beta-zirconium nitride bromide, vanadium replacing Zr by ML-r²SCAN+rVV10 with HSE06 band edges (remark: further charges may be stable) => (0/+) CTL above the VBM 1.40 eV
Zn2Ni6Y3 (P-4m2, No. 115) by ML-r2SCAN => B_0 112 GPa
Bi3Sb2Se (131) surface (C2/m, No. 12) by ML-r2SCAN => work function Φ 4.14 eV
Cd4AlPTe4 (F-43m), Li on Te's site by ML-r²SCAN+rVV10 with HSE06 band edges (remark: further charges may be stable) => (-/0) CTL above the VBM 1.25 eV
Ti6P (Cmcm) by ML-r2SCAN => estimated E_g 0.00 eV
amorphous Ni53C42In5 (mass density 2.369 g cm⁻³) by ML-r2SCAN (remark: a learned potential made the glass) => ε_s 15.7
KAg15Al16Te8S24 (P1), (11-2) surface by ML-r2SCAN => surface energy 0.46 J/m²
CdS0.8125Se0.1875/In0.9375Ga0.0625As0.8125Sb0.1875 interface, strained to Ge (110) by ML-HSE06 + spin-orbit coupling (remark: this method failed a lab check) => electron barrier from the first layer into the second layer -0.11 eV